Estimated by a model fitted to DFT

Im-3m Mo (110)/Pnnm CuSe$_2$ (101) interface by surrogate r2SCAN+rVV10 => work of separation 3.75 J/m^2
Fd-3m Bi$_2$Ru$_2$O$_7$ (111)/P6$_3$/mmc C (0001) interface by surrogate r2SCAN+rVV10 => work of separation 0.49 J/m^2
P4/nmm AgLaOS(102) on F-43m CuI(110) by surrogate r2SCAN+rVV10 => work of separation 0.57 J/m^2
P6/mmm NbAu$_2$ (11-20)/Fm-3m Co$_2$MnGa (100) interface by surrogate r2SCAN+rVV10 => work of separation 4.07 J/m^2
Fm-3m Mg$_2$Si (110)/P-4m2 HgCdTe$_2$ (001) [zincblende (100)] interface by surrogate r2SCAN+rVV10 => work of separation 0.73 J/m^2
R-3m RbLuSe$_2$ (10-14)/R-3m KLaTe$_2$ (0001) interface by surrogate r2SCAN+rVV10 => work of separation 0.34 J/m^2
Pnma MoGe$_2$ (100)/I4$_1$md NbAs (001) interface by surrogate r2SCAN+rVV10 => work of separation 3.92 J/m^2
P-3m1 TiS$_2$ (0001)/Pnma K$_2$SO$_4$ (100) interface by surrogate r2SCAN+rVV10 => work of separation 0.18 J/m^2